Estimated by a model fitted to DFT

Crystal; Method; Remark; Work of separation [J/m²]
Ga (111)/Bi₂Te₃ (0001) junction; ML-r2SCAN+rVV10; this method failed a lab check: work of separation; 0.5
P42/mnm CrO2(110) on Fm-3m SrF2(110); ML-r2SCAN+rVV10; this method failed a lab check: work of separation; 0.5
P213 ZrOS(110) on Fd-3m CoCr2O4(110); ML-r2SCAN+rVV10; -; 2
Bi(0001) on NbN(110) (rock salt structure); ML-r2SCAN+rVV10; this method has passed no lab check, and failed one on pairs that react; 1.3